compound & symmetry & case & theory & remark & result \\
\hline
Li(110)/monazite-type LaPO$_{4}$(010) stack & - & - & ML-r2SCAN+rVV10 & this method failed a lab check & W$_{sep}$ 0.72 J/m^2 \\
Pb$_{3}$W$_{2}$Si$_{3}$C(10-10) & P6$_{3}$/mcm & - & ML-r²SCAN & - & surface formation energy 0.63 J/m^2 \\
amorphous Si–Mg–B–O–N (28.8 at.% Si, 12 at.% Mg, 2.1 at.% B, 25.7 at.% O and 31.4 at.% N) & - & - & ML-r2SCAN+rVV10 & a learned potential made the glass & formation energy per atom -1.88 eV per atom \\
Y$_{2}$Pt$_{2}$Si$_{3}$(100) & Cmcm & - & ML-r²SCAN & - & r²SCAN adsorption energy of O -2.27 eV \\
sodium tetrathiotantalate & P2/c & - & ML-r2SCAN+rVV10 & - & shear modulus G 21.9 GPa \\
elemental chromium & Im-3m & single palladium impurity atom & ML-r²SCAN & - & solution enthalpy referenced to the pure solute element 0.51 eV \\
amorphous La–Si–Ta–O–N (21.1 at.% La, 14.3 at.% Si, 4.4 at.% Ta, 37.9 at.% O and 22.3 at.% N) & - & - & ML-r²SCAN & a learned potential made the glass & formation energy per atom -2.62 eV per atom \\
Sc$_{3}$InGa$_{7}$Pd$_{5}$Au$_{4}$ & P-1 & - & ML-r²SCAN & - & shear modulus G 37.4 GPa \\